Machine-learning estimates, not calculations

At the ML-estimated HSE06 level, interstitial Cl next to interstitial Ni in silicon shows a binding energy (positive if they attract) (between neutral defects) of 0.32 eV.
At the ML-estimated HSE06 level, a complex of P at a site normally held by O and Na on the Sc sublattice at nearest-neighbour separation in bixbyite Sc2O3 (remark: shallow levels aren't counted) shows a transition level for +5/+3 relative to the VBM of 1.17 eV.
At the surrogate HSE06 level, substitutional chlorine on the oxygen sublattice next to lithium replacing an aluminum atom in α-Al2O3 (R-3c) (remark: shallow levels aren't counted) shows a ε(0/-1) − E_V of 1.36 eV.
According to ML-predicted r2SCAN, Li substituting Ru and migrating via a Ru vacancy in hcp Ru has a rate-limiting migration barrier of 1.89 eV.
At the ML-estimated r2SCAN level, S migration by the vacancy mechanism in TaC (Fm-3m) (rock-salt, on C's site, paired with a vacancy of C) shows a migration energy of 3.57 eV.
According to ML-HSE06, an empty Hf lattice site immediately neighbouring a single O atom replacing Hf in monoclinic HfO2 (remark: shallow levels aren't counted) has a thermodynamic charge transition level (-5/-6) from the valence band of 4.21 eV.
At the ML-predicted HSE06 level, an extra N atom between lattice sites next to the Ge-on-La substitution in hexagonal La2O3 (remark: shallow levels aren't counted) shows a transition level above valence band (+4/+3) of 1.45 eV.
According to ML-estimated HSE06, the nearest-neighbour configuration of one As atom in place of a host N atom and a single C atom replacing Si in beta-Si3N4 (P63/m) has an energy released by the reaction As_N(0) + C_Si(-1) → As_N–C_Si(-1) of 2.46 eV.
At the estimated HSE06 level, the H_i defect paired with Lu occupying one Al site at nearest-neighbour distance in wurtzite AlN (P63mc) (remark: shallow levels aren't counted) shows a thermodynamic +1/-1 level above the valence band of 3.3 eV.
At the ML-HSE06 level, a rhenium atom occupying a tin site beside a Mo_Sn substitution in alpha-SnO shows a binding energy (positive if they attract) (Mo_Sn(+1) + Re_Sn(+2) → Mo_Sn–Re_Sn(+3)) of -0.02 eV.
At the ML-predicted HSE06 level, a nearest-neighbor pair of substitutional copper on the zirconium sublattice and barium in place of one zirconium atom in monoclinic ZrO2 shows a complex binding energy, Ba_Zr(-2) + Cu_Zr(-1) → Ba_Zr–Cu_Zr(-3) of 0.95 eV.
According to ML-HSE06, Ti at a site normally held by Mg and Sb on the Mg sublattice side by side in B1 MgO has an energy released by the reaction Sb_Mg(+1) + Ti_Mg(+2) → Sb_Mg–Ti_Mg(+3) of -0.58 eV.